Surrogate-model predictions

## film of FePd(101) [P4/mmm] on IrSi(011) [Pnma]
surrogate r2SCAN+rVV10 results
interfacial work of separation: 3.15 J/m2

## film of Cu2ZnSnSe4(001) [I-4] on SrTiO3(110) [Pm-3m]
surrogate r2SCAN+rVV10 results
interfacial work of separation: 0.74 J/m2

## film of ThSe(100) [Fm-3m] on OsAl2(001) [I4/mmm]
surrogate r2SCAN+rVV10 results
remark: this method failed a lab check: work of separation
interfacial work of separation: 1.59 J/m2

## film of PdSb2(111) [Pa-3] on YMg(111) [Pm-3m]
surrogate r2SCAN+rVV10 results
interfacial work of separation: 3.2 J/m2

## I4/mmm WSi2(101) on Fm-3m Be2C(111)
surrogate r2SCAN+rVV10 results
remark: this method failed a lab check: work of separation
interfacial work of separation: 1.22 J/m2

## film of NbRu(101) [P4/mmm] on HfSiO4(110) [I4_1/amd]
surrogate r2SCAN+rVV10 results
remark: this method failed a lab check: work of separation
interfacial work of separation: 1.9 J/m2

## Ca(001)/Sr-terminated SrSnO3(010) interface
surrogate r2SCAN+rVV10 results
remark: this method failed a lab check: a work of adhesion's change between two substrates
interfacial work of separation: 1.05 J/m2

## film of TaC(100) [Fm-3m] on VN(100) [Fm-3m]
surrogate r2SCAN+rVV10 results
interfacial work of separation: 1.66 J/m2

## P4/mmm NbRu(110) on Pnma GeS(100)
surrogate r2SCAN+rVV10 results
remark: this method failed a lab check: work of separation
interfacial work of separation: 2.27 J/m2

## film of Ta2B(001) [I4/mcm] on SrNb4O6(001) [P4/mmm]
surrogate r2SCAN+rVV10 results
interfacial work of separation: 3.21 J/m2

## film of ThNi2(10-10) [P6/mmm] on Si(100) [Fd-3m]
surrogate r2SCAN+rVV10 results
remark: this method failed a lab check: work of separation
interfacial work of separation: 4.5 J/m2

## Im-3m Cs(100) on I4/mcm SrS2(112)
surrogate r2SCAN+rVV10 results
remark: this method failed a lab check: work of separation
interfacial work of separation: 0.86 J/m2

## Im-3m Nb(111) on Pm-3m HfRu(100)
surrogate r2SCAN+rVV10 results
interfacial work of separation: 5.04 J/m2

## film of YBO3(100) [Cmcm] on Na3OCl(110) [Pm-3m]
surrogate r2SCAN+rVV10 results
interfacial work of separation: 1.79 J/m2

## Ni(001)/AlN(10−10) interface
surrogate r2SCAN+rVV10 results
remark: this method failed its lab check
interfacial work of separation: 2.78 J/m2

## film of Cu3Au(111) [Pm-3m] on VIr3(111) [Pm-3m]
surrogate r2SCAN+rVV10 results
interfacial work of separation: 4.26 J/m2

## I4/mcm Cr5B3(001) on Pcca BiGaO3(001)
surrogate r2SCAN+rVV10 results
remark: this method failed a lab check: work of separation
interfacial work of separation: 2.66 J/m2

## film of FeSe2(001) [Pnnm] on TlF3(010) [Pnma]
surrogate r2SCAN+rVV10 results
interfacial work of separation: 1.53 J/m2

## film of CoAl(111) [Pm-3m] on PtAl(111) [P2_13]
surrogate r2SCAN+rVV10 results
interfacial work of separation: 5.17 J/m2

## film of Al(110) [Fm-3m] on TaSi2(10-10) [P6_422]
surrogate r2SCAN+rVV10 results
interfacial work of separation: 3.43 J/m2

## film of WS2(0001) [P6_3/mmc] on SrCaSi(001) [Pnma]
surrogate r2SCAN+rVV10 results
interfacial work of separation: 0.75 J/m2

## film of Ba2BiSbO6(10-14) [R-3] on KI(110) [Fm-3m]
surrogate r2SCAN+rVV10 results
interfacial work of separation: 0.36 J/m2

## film of Th(100) [Fm-3m] on Ti6O(0001) [P-31c]
surrogate r2SCAN+rVV10 results
interfacial work of separation: 3.03 J/m2

## film of Nb2Se3(10-1) [P2_1/m] on V3Si(100) [Pm-3n]
surrogate r2SCAN+rVV10 results
interfacial work of separation: 2.01 J/m2